Calculated results with some random noise added

Calculations on O on N's site next to Si on Ga's site in wurtzite GaN with approximate HSE06 yield a E_B (neutral) of -0.74 eV.
Calculations on Be on C's site next to Sn on C's site in diamond with approximate HSE06 yield a binding energy with pair and constituents neutral of 5.3 eV.
With approximate HSE06, we obtain for the As_Si-N_C pair in 4H-SiC a location of ε(+1/0) above the valence band edge of 2.13 eV.
Calculations on the 1NN complex of the Be_B substitutional defect with a vacancy left by a missing B atom in cubic BAs [F-43m] with approximate HSE06 (remark: at or just beyond a band edge in HSE06) yield a distance of the +1/0 level below the conduction band of 1.06 eV.
Calculations on Al(i) [+1] in Si3N4 (β-phase) with approximate r2SCAN yield an energy barrier for diffusion (excluding formation) (along [0 0 1]) of 0.75 eV.
With approximate HSE06, we obtain for Bi on Si's site next to Ga on Si's site in diamond cubic Si an energy released by the reaction Bi_Si(+1) + Ga_Si(-1) → Bi_Si–Ga_Si(0) of 1.04 eV.
With approximate HSE06, we obtain for magnesium on the gallium site beside substitutional indium on the gallium sublattice in β-Ga2O3 a binding energy (positive if they attract) (In_Ga(0) + Mg_Ga(-1) → In_Ga–Mg_Ga(-1)) of 0.33 eV.
With approximate HSE06, we obtain for the nearest-neighbour pair of Si substituting for Al and an empty La lattice site in rhombohedral LaAlO3 (remark: the host may rearrange around Si_Al–v_La(+2); a lower state of Si_Al–v_La(+2) may be missing; the host may rearrange around Si_Al–v_La(+1)) a transition level below conduction band (+2/+1) of 5.08 eV.
With approximate HSE06, we obtain for Mg at a site normally held by Hf and a single N atom replacing O on neighbouring sites in HfZrO4 [Pc] (an ordered alloy) (remark: the host may rearrange around Mg_Hf–N_O(0); the host may rearrange around Mg_Hf(0)) a binding energy (positive if they attract) (between neutral defects) of 2.98 eV.
Calculations on diffusing Hf interstitials with charge +4 in MgO [Fm-3m] (rock-salt) with approximate HSE06 (remark: 1 of the search's elastic bands or relaxations gave no result, which could hide a lower path; r2SCAN's barrier changed by +1.18 eV from the smaller supercell to the larger, so it may not be converged in the cell's size; In r2SCAN another form that isn't compact lies up to 0.4 eV below the one that the barrier counts from) yield a migration barrier (in all three dimensions) of 3.79 eV.
With approximate HSE06, we obtain for the Y_Hf substitutional defect next to one Y atom in place of a host Hf atom in monoclinic HfO2 an energy of the -1/-2 transition above the valence band top of 0.94 eV.
With approximate r2SCAN, we obtain for interstitial C atoms in the +4 charge state in ZnO (wurtzite) an activation energy for migration (within the (0 0 1) plane) of 1.12 eV.
With approximate HSE06, we obtain for the nearest-neighbour pair of the Te_As substitutional defect and substitutional Si on the Ga site in zinc-blende GaAs [F-43m] a binding energy associated with Si_Ga(+1) + Te_As(+1) + 2 e⁻ → Si_Ga–Te_As(0) of -0.13 eV.
Calculations on a complex of Ca substituting for Al and a Ca atom occupying an Al site in alpha-Al2O3 with approximate HSE06 yield a binding energy at E_F = mid-gap of -0.52 eV.
With approximate HSE06, we obtain for the first-neighbour pair formed by Ge at a site normally held by Zr and N occupying one O site in m-ZrO2 a binding energy in the neutral charge state of 0.67 eV.
Calculations on a nearest-neighbor pair of an extra, interstitial Na atom and a Sn_Si substitution in quartz (SiO2) [P3221] with approximate HSE06 yield a binding energy, neutral complex from neutral partners of 2.67 eV.
With approximate HSE06, we obtain for the H interstitial as a nearest neighbour of the O-on-N substitution in wurtzite AlN a pair binding energy for a Fermi level at mid-gap of 0.21 eV.
With approximate HSE06, we obtain for the N_O-Si_Hf pair in HfSiO4 [I41/amd] a transition level above valence band (+1/0) of 2.34 eV.
With approximate r2SCAN, we obtain for vacancy-mediated Zn_La (V_La partner) in charge state -4 in La2O3 [P-3m1] (hexagonal) (remark: The guest and the vacancy have formal charges of one sign, so they may repel, and be kept together only by the definition) a migration barrier (within the (0 0 1) plane) of 1.51 eV.
With approximate HSE06, we obtain for Ta on Mo's site next to a vacancy of S in 2H-MoS2 [P63/mmc] a ε(-1/-2) referenced to the valence band edge of 0.97 eV.
With approximate HSE06, we obtain for a complex of tellurium in place of one arsenic atom and a vacancy on the arsenic site in zinc-blende AlAs (remark: the host may rearrange around Te_As–v_As(-1); Te_As–v_As can rearrange into a lower defect) a binding energy with the Fermi level at the conduction band's bottom of 1.13 eV.
Calculations on a complex of an extra O atom between lattice sites and Bi occupying one Ge site at nearest-neighbour separation in germanium with approximate HSE06 (remark: the host may rearrange around Bi_Ge–O_i(-1)) yield a +1/-1 charge-state transition energy above the VBM of 0.86 eV.
With approximate HSE06, we obtain for Na on Zn's site next to a vacancy of S in zinc-blende ZnS a ε(+1/-1) above the valence band maximum of 2.17 eV.